Estimates, from a fitted model

ML-estimated bandgap [electronvolts]:
Tl4Pb0.96Ag0.04I6: 2.4
Ba₃Sn₂Ag₂S₇.₉₆O₀.₀₄: 2.3
Rb₂Sm₄Ag₄S₉: 2.2
Sn₀.₈₆Ge₀.₁₄Se: 0.9
Rb₂Sn(AsSe₃)₂: 1.5
BaNaIn₅O₉: 3.3
Mg₂NBr: 3.7
Cs₀.₇₅Rb₂.₂₅TaO₈: 4.4
Tm(CuSe)₃: 0.9
Y₃SbS₄.₈O₁.₂: 2.0
CdSe0.28S0.72: 2.2
Sr₃Rh₄GeO₁₁: 1.6
Tb2SiTeO4: 2.7
Tm₂Te₀.₁₈S₂.₈₂: 2.4
Ba₂As₁.₃Sb₀.₇S₅: 1.9
RbLu₂Ag₃S₅: 2.3
ZrRb₆Sn₃Zn₃S₁₄: 2.7
Sn₀.₈Ge₀.₂Se: 0.9
Sr₆Ta₃Fe₂N₃O₁₁: 1.5
Ga₂Li₂S₆Sn: 3.1
Ba₂Yb₃Ta₅Bi₄O₂₅: 3.5
Fe₀.₃₁₆₈Ni₀.₀₁₃₂VS₂: 0.46
CsSb0.95As0.05S2O8: 4.5
Ba₃Hg₁₂P₉I₁₁: 2.0
antimony sulfochloride: 2.3
Na₃P₀.₇Sb₀.₃: 1.2
InSnTe3: 0.75
InHg₄As₃.₂₉Br₂.₇₁: 1.6
Tb₂S₀.₃Se₂.₇: 1.9
PAgTe₃: 0.8
Ca₀.₉₅Ba₀.₀₅O: 6.6
Ba2YGaS5: 3.1